Machine-learning estimates, not calculations

compound, functional, remark, work of separation [J/m²]
hexagonal CaIn2P2(0001) covered by tetragonal TaAs(001), ML-r2SCAN+rVV10, this method failed a lab check: work of separation, 2.7
cubic InTe(111) covered by cubic TiRu(100), ML-r2SCAN+rVV10, -, 2.6